Machine-learning estimates, not calculations

ordered zincblende Si0.5Ge0.5, S_i diffusion, singly positive | ML-predicted r2SCAN meta-GGA | migration barrier: 1.43 eV
wurtzite aluminium nitride, migration of the Se_N–V_N pair, net charge 0 | ML-estimated r2SCAN meta-GGA | migration barrier: 5.13 eV
SiC (F-43m), Ta migration by the vacancy mechanism, 3C, on Si's site, paired with a vacancy of Si, charge +4 | estimated r2SCAN meta-GGA | migration barrier: 5.11 eV
diamond-cubic carbon, Cr_i diffusion, triply positive | ML-r2SCAN meta-GGA | migration barrier: 2.32 eV
SnO2 (P42/mnm), Co migration by the interstitial mechanism, rutile, charge 0 | ML-predicted HSE06 hybrid DFT | migration barrier: 0.3 eV
rhombohedral lithium metatantalate, migration of the S_O–V_O pair, doubly positive | ML-estimated r2SCAN meta-GGA | migration barrier: 2.03 eV
wurtzite beryllium monoxide, C_i diffusion, net charge +4 | ML-estimated r2SCAN meta-GGA | migration barrier: 2.34 eV
C54 titanium disilicide, migration of the P_Ti–V_Ti pair | surrogate r2SCAN meta-GGA | migration barrier: 3.6 eV
diamond-cubic elemental silicon, migration of the Sn_Si–V_Si pair, doubly negative | ML-predicted HSE06 hybrid DFT | migration barrier: 1.61 eV
CaF2 (Fm-3m), Au migration by the interstitial mechanism, fluorite-type, charge +2 | ML-r2SCAN meta-GGA | migration barrier: 1.97 eV
rutile germanium oxide, Pt_i diffusion, net charge 0 | ML-r2SCAN meta-GGA | migration barrier: 0.82 eV
zircon-type ZrSiO4, Ag_i diffusion, net charge 0 | estimated HSE06 hybrid DFT | migration barrier: 0.07 eV
zincblende aluminium arsenide, Sn_i diffusion, doubly positive | ML-HSE06 hybrid DFT | migration barrier: 1.35 eV
rocksalt tantalum(IV) carbide, migration of the Te_Ta–V_Ta pair | ML-r2SCAN meta-GGA | migration barrier: 4.95 eV
diamond-cubic germanium, Ru_i diffusion, net charge 0 | surrogate r2SCAN meta-GGA | migration barrier: 0.74 eV
rutile titanium(IV) oxide, migration of the F_O–V_O pair, singly positive | surrogate HSE06 hybrid DFT | migration barrier: 1.84 eV
fcc iridium, migration of the Pd_Ir–V_Ir pair | ML-r2SCAN meta-GGA | migration barrier: 2.44 eV
rhombohedral lanthanum aluminum oxide, Nb_i diffusion, doubly positive | estimated r2SCAN meta-GGA | migration barrier: 1.87 eV
In2O3 (Ia-3), Al migration by the interstitial mechanism, bixbyite, charge +1 | ML-predicted r2SCAN meta-GGA | migration barrier: 1.29 eV
Y3Al5O12 (Ia-3d), S migration by the vacancy mechanism, garnet, on O's site, paired with a vacancy of O, charge +2 | ML-predicted r2SCAN meta-GGA | migration barrier: 1.72 eV
fcc aluminium, migration of the F_Al–V_Al pair | ML-predicted r2SCAN meta-GGA | migration barrier: 1.05 eV
GaSb (F-43m), Pd migration by the interstitial mechanism, zinc-blende, charge +1 | ML-HSE06 hybrid DFT | migration barrier: 0.24 eV
ZnO (P63mc), As migration by the interstitial mechanism, wurtzite, charge +1 | surrogate r2SCAN meta-GGA | migration barrier: 0.86 eV
zincblende zinc monoselenide, W_i diffusion, doubly positive | ML-r2SCAN meta-GGA | migration barrier: 1.09 eV
Al2O3 (R-3c), Mn migration by the interstitial mechanism, corundum, charge +4 | ML-r2SCAN meta-GGA | migration barrier: 3.68 eV
zincblende boron nitride, Be_i diffusion, doubly positive | ML-estimated r2SCAN meta-GGA | migration barrier: 1.72 eV
zincblende zinc(II) sulfide, Nb_i diffusion, doubly positive | surrogate r2SCAN meta-GGA | migration barrier: 1.08 eV
hcp elemental ruthenium, migration of the As_Ru–V_Ru pair | ML-r2SCAN meta-GGA | migration barrier: 1.94 eV
NiSi (Pnma), Bi migration by the vacancy mechanism, orthorhombic, on Ni's site, paired with a vacancy of Ni | ML-estimated r2SCAN meta-GGA | migration barrier: 2.51 eV
HfO2 (Pca21), vanadium migration by the interstitial mechanism, polar orthorhombic, charge +1 | ML-estimated r2SCAN meta-GGA | migration barrier: 2.42 eV
WC-type tantalum(III) nitride, migration of the Sn_Ta–V_Ta pair | ML-predicted r2SCAN meta-GGA | migration barrier: 3.58 eV
fcc copper, migration of the I_Cu–V_Cu pair | surrogate r2SCAN meta-GGA | migration barrier: 0.97 eV